# Surrogate-model predictions for possibly hypothetical materials (not simulated directly)

Q: What does ML-r2SCAN meta-GGA give for a dilute Ga solute in zirconium (Zr) in No. 194?
A: The heat of solution with respect to the pure elemental solute is -0.88 eV.

Q: What does ML-r2SCAN+rVV10 give for an orthorhombic CaSc₂O₄(100)/tetragonal BaHBr(001) junction (remark: this method failed a lab check)?
A: The work of separation is 0.43 J/m^2.

Q: What does ML-r2SCAN with HSE06 band edges give for Er deposited on 4H-SiC(0001) (remark: this method failed a lab check; 4f levels left out)?
A: The ΦBn is 1.20 eV.

Task: estimate the ML-r2SCAN+D3 result for As₃₈Si₁₀Te₅₂ glass (remark: a learned potential made the glass).
Answer: formation energy 0.09 eV/atom

Task: estimate the ML-r2SCAN+rVV10 result for an orthorhombic ThSe₂(100)/tetragonal RuO₂(100) junction (remark: this method failed a lab check).
Answer: work of separation 1.45 J/m^2

Q: What does ML-r2SCAN meta-GGA give for the (112) facet of chromium tantalate (CrTaO₄) in No. 26?
A: The VBM depth below vacuum is 6.04 eV.

Task: estimate the ML-r2SCAN+rVV10 result for SrO(001) with a RuAl(110) overlayer (remark: this method failed a lab check).
Answer: work of separation 1.05 J/m^2

Task: estimate the ML model of a learned potential result for amorphous Sc42Si33Sr25 oxynitride with 7% N.
Answer: specific mass 3.59 g/cm^3

Q: What does an ML model of a learned potential give for 72La₂O₃-21Al₂O₃-7Ta₂O₅ glass (mol%)?
A: The specific mass is 5.76 g/cm^3.

Q: What does ML-r2SCAN with HSE06's shift give for amorphous Zr38Y34Al18Ta10 oxide (remark: a learned potential made the glass; this method failed a lab check)?
A: The estimated Tauc bandgap Eg is 5.16 eV.

Task: estimate the ML-r2SCAN meta-GGA result for Li₂MgO₄ in No. 141.
Answer: static εr 9.0

Q: What does ML-r2SCAN+rVV10 with HSE06 band edges give for a rhombohedral Al₂O₃(0001)/tetragonal Cu₂ZnSnS₄(001) heterostructure?
A: The Ev(Al₂O₃) - Ev(Cu₂ZnSnS₄) is -2.44 eV.

Q: What does ML-r2SCAN with HSE06 band edges give for an Al_Mg center in ordered Mg₀.₂₅Zn₀.₇₅O in No. 31 (optimal growth conditions for forming the defect) (remark: further charges may be stable)?
A: The formation energy with the Fermi level at midgap is -1.15 eV.

Task: estimate the ML-r2SCAN+rVV10 result for 1L TiS₃ on an Os(101̄0) electrode.
Answer: work of adhesion W_adh for rigid separation 4.13 J/m^2

Q: What does ML-r2SCAN+U give for ordered Zn₂W₀.₇₅Mo₀.₂₅TcO₆ in No. 148?
A: The estimated bandgap energy is 1.25 eV.

Task: estimate the ML-r2SCAN meta-GGA result for Ta2Ru3Zn in P-3m1.
Answer: unscreened plasma frequency 2.04 eV